{"formula": "As2CdN2Th2Zn", "sg": "P4/nmm, No. 129", "xc": "ML-r²SCAN+rVV10", "mean electron mass [electron masses]": 0.34}
{"formula": "Al3GeNi4", "sg": "Pm, No. 6", "xc": "ML-PBEsol", "resistivity at 300 K [μΩ cm]": 8.6}
{"formula": "intermetallic CrNi5", "sg": "Cmmm, No. 65", "xc": "ML-r²SCAN+rVV10", "estimated band gap [eV]": 0.00}
{"formula": "Cu10Ga3Ir8Sc2Y(100) slab", "sg": "P4mm, No. 99", "xc": "ML-PBEsol", "work function [eV]": 4.42}
{"formula": "LuCo2In", "sg": "Pmma", "xc": "ML-PBEsol", "shear modulus [GPa]": 51}
{"formula": "MgS0.5Se0.4375Te0.0625/InxAl1−xP (x = 0.5) interface (substrate: InAs(110))", "xc": "ML-HSE06 + SOC", "remark": "this method failed a lab check", "electron barrier from the first layer into the second [eV]": -0.44}
{"formula": "AlFNaO4V(100) slab", "sg": "C2/c, No. 15", "xc": "ML-r²SCAN", "ionization potential [eV]": 7.38}
{"formula": "β-AlInxGa1−xO3 (x = 0.25)/β-Al0.5In0.25Ga1.25O3 interface (substrate: β-AlIn0.5Ga0.5O3(010))", "xc": "an ML model of a dielectric-dependent hybrid + SOC", "remark": "this method failed a lab check", "electron barrier from the first layer into the second [eV]": -0.37}
{"formula": "MoFe2AlN (molybdenum iron aluminum nitride)", "sg": "P4/mmm, No. 123", "xc": "ML-r²SCAN", "plasma frequency [eV]": 3.26}
{"formula": "MgWO4", "sg": "P2/c", "case": "neutral O vacancy, O-rich", "xc": "ML-r²SCAN", "defect formation energy [eV]": 5.63}
{"formula": "Ir3Pb on top of amorphous SiO2", "xc": "ML-r²SCAN", "remark": "a learned potential made the glass", "unrelaxed work of separation [J/m²]": 0.13}
{"formula": "Fm-3m ScAs(100) on a Cmcm HfSi2(021) substrate", "xc": "ML-r²SCAN+rVV10", "remark": "this method failed a lab check", "work of separation [J/m²]": 1.24}
{"formula": "potassium metagermanate", "sg": "Cmc21, No. 36", "xc": "ML-r²SCAN", "estimated band gap [eV]": 3.88}
{"formula": "intermetallic Ni2Pt3(0001) slab", "sg": "R-3m, No. 166", "xc": "ML-RPBE", "adsorption energy of H by RPBE [eV]": 0.01}
{"formula": "intermetallic Ti4VMn5", "sg": "P4/mmm, No. 123", "xc": "ML-r²SCAN", "plasma frequency [eV]": 4.24}
{"formula": "Mn3Fe2CoGe6", "sg": "Amm2", "xc": "ML-r²SCAN", "bulk modulus [GPa]": 110}
{"formula": "Br in Cu at 900 K", "xc": "ML-r²SCAN", "free energy of segregation to grain boundaries [eV]": -1.09}
{"formula": "I41/amd TiO2(112) on a Pa-3 FeS2(100) substrate", "xc": "ML-r²SCAN+rVV10", "remark": "this method failed a lab check", "work of separation [J/m²]": 1.22}
{"formula": "rubidium tetrachloroaurate(III)", "sg": "C2/c, No. 15", "case": "(111)-oriented surface", "xc": "ML-r²SCAN+rVV10", "surface energy [J/m²]": 0.19}
{"formula": "non-crystalline aluminum-lead-sulfur (34 at.% Al, 18 at.% Pb and 48 at.% S)", "xc": "ML-r²SCAN+rVV10", "remark": "a learned potential made the glass", "formation energy [eV/atom]": -0.96}
{"formula": "Pm-3m CsBr(100) on P63/mmc MoTe2(0001)", "xc": "ML-r²SCAN+rVV10 with HSE06 band edges", "valence offset (film less substrate) [eV]": -1.53}
{"formula": "non-crystalline Ti22.4Hf7.8Y3.7O66", "xc": "ML-r²SCAN with HSE06's shift", "remark": "a learned potential made the glass; this method failed a lab check", "estimated Tauc gap [eV]": 4.16}
{"formula": "1L-MoTe2 channel with an amorphous Zr0.8Ga0.2O1.9 dielectric", "xc": "ML-r²SCAN with hybrid band edges", "remark": "a learned potential made the glass; this method failed a lab check", "electron barrier [eV]": 1.28}
{"formula": "calcia", "sg": "Fm-3m, No. 225", "case": "oxygen diffusion via vacancies, ion charge: -2, path: the easiest", "xc": "ML-r²SCAN on a learned potential's paths", "migration barrier [eV]": 2.02}
{"formula": "SrBr2·2H2O", "sg": "C2/m", "xc": "ML-HSE06", "estimated band gap [eV]": 5.81}
{"formula": "amorphous Si59Nb16Ni16Y9 oxide", "xc": "ML-r²SCAN+rVV10", "remark": "a learned potential made the glass", "Young's modulus [GPa]": 69}
{"formula": "amorphous B54Si46 oxynitride with 22% N", "xc": "ML-r²SCAN+rVV10", "remark": "a learned potential made the glass", "formation energy [eV/atom]": -2.28}
{"formula": "non-crystalline Hf13.4Al12.3La11.6O62.7", "xc": "ML-r²SCAN with HSE06's shift", "remark": "a learned potential made the glass; this method failed a lab check", "estimated Tauc gap [eV]": 5.68}
{"formula": "S2Sb2Te", "sg": "Pnma, No. 62", "xc": "ML-HSE06", "electronic permittivity": 18.9}
{"formula": "YRu2GeC", "sg": "Cmcm", "xc": "ML-r²SCAN", "shear modulus [GPa]": 71}
{"formula": "Pb on AlP(110)", "xc": "ML-r²SCAN", "interface energy [J/m²]": 0.93}
{"formula": "intermetallic Rh7IrAl8(221) slab", "sg": "Pm-3m, No. 221", "xc": "ML-r²SCAN", "surface energy [J/m²]": 2.26}